Surrogate-model predictions

Calculations on Pm-3m LaSn3(100) on P63/mmc Ta2GaC(0001) with ML-predicted r2SCAN+rVV10 yield a work of separation of 3.3 J/m².
With ML-predicted r2SCAN+rVV10, we obtain for the α-W(100)/orthorhombic Ag2GeO3(001) interface (remark: this method failed a lab check: work of separation) a work of separation of 3.35 J/m².
Calculations on the B32 LiGa(110)/tetragonal Sn(110) interface with ML-predicted r2SCAN+rVV10 yield a work of separation of 1.17 J/m².
With ML-predicted r2SCAN+rVV10, we obtain for I41/amd Sn(101) on P-3m1 La2O3(01-11) (remark: this method failed a lab check: work of separation) a work of separation of 0.7 J/m².
With ML-predicted r2SCAN+rVV10, we obtain for the cubic Co2MnSi(110)/body-centered cubic Nb(100) interface a work of separation of 4.1 J/m².
With ML-predicted r2SCAN+rVV10, we obtain for the cubic NbC(100)/tetragonal SnO2(110) interface (remark: this method failed a lab check: work of separation) a work of separation of 1.18 J/m².
Calculations on the t-HfO2(100)/orthorhombic YAlO3(100) interface with ML-predicted r2SCAN+rVV10 yield a work of separation of 2.56 J/m².
With ML-predicted r2SCAN+rVV10, we obtain for C2/c V2Se9(110) on Pm-3m TlBr(110) a work of separation of 0.24 J/m².
Calculations on the orthorhombic perovskite YScO3(110)/orthorhombic BiVO4(010) interface with ML-predicted r2SCAN+rVV10 yield a work of separation of 1.6 J/m².
Calculations on the rhombohedral PdCoO2(0001)/tetragonal Sn(110) interface with ML-predicted r2SCAN+rVV10 yield a work of separation of 3.6 J/m².
With ML-predicted r2SCAN+rVV10, we obtain for the pyrochlore Bi2Ru2O7(111)/orthorhombic V3B4(112) interface a work of separation of 2.9 J/m².
Calculations on the hexagonal Ta4AlC3(0001)/cubic VFeSb(110) interface with ML-predicted r2SCAN+rVV10 (remark: this method failed a lab check: work of separation) yield a work of separation of 4.11 J/m².
Calculations on the hexagonal TaB2(10-11)/orthorhombic Zr3AlN(001) interface with ML-predicted r2SCAN+rVV10 yield a work of separation of 3.35 J/m².
With ML-predicted r2SCAN+rVV10, we obtain for the orthorhombic Ir2Si(010)/post-perovskite CaPtO3(110) interface (remark: this method failed a lab check: work of separation) a work of separation of 2.95 J/m².
With ML-predicted r2SCAN+rVV10, we obtain for Pnma BiCuS2(100) on R-3m KLaO2(10-14) a work of separation of 0.7 J/m².
Calculations on the hexagonal LaGa2(0001)/γ-Sr2GeSe4(010) interface with ML-predicted r2SCAN+rVV10 (remark: this method failed a lab check: work of separation) yield a work of separation of 2.2 J/m².